{"formula": "cubic Cu3Ta", "sg": "No. 221", "case": "(311) surface plane", "xc": "ML-PBEsol", "work function [eV]": 4.48}
{"formula": "VRu", "sg": "Pmma", "case": "(001) surface", "xc": "ML-r2SCAN", "work function [eV]": 4.58}
{"formula": "La4Y8Mn10Zn5P3", "sg": "P-3m1", "case": "(01-11) surface", "xc": "ML-r²SCAN+D4", "work function [eV]": 3.13}
{"formula": "tetragonal CuGaOTe", "sg": "No. 129", "case": "(001) surface plane", "xc": "ML-r2SCAN", "work function [eV]": 4.85}
{"formula": "cubic La21Nb2C6", "sg": "No. 225", "case": "(100) surface plane", "xc": "ML-r2SCAN", "work function [eV]": 2.65}
{"formula": "hexagonal Zr", "sg": "No. 194", "case": "(10-11) surface plane", "xc": "ML-r²SCAN+rVV10", "work function [eV]": 3.87}
{"formula": "Ta4MnPt3", "sg": "I4/mmm", "case": "(104) surface", "xc": "ML-r2SCAN", "work function [eV]": 4.40}
{"formula": "Hf3TaN", "sg": "C2/m", "case": "(11-1) surface", "xc": "ML-r2SCAN", "work function [eV]": 3.66}